| crystal | functional | valence band offset (PbS relative to CdAs2) [eV] |
|---|---|---|
| PbS (100) on CdAs2 (100) | ML-r2SCAN+rVV10 with HSE06 band edges | 0.06 |